Machine-learning estimates for materials that may not exist (not simulated directly).

Calculations on NaYSrH$_{6}$ in P3 with ML-r2SCAN meta-GGA yield an effective mass of a hole (m*$_{h}$) of 2.01 m₀.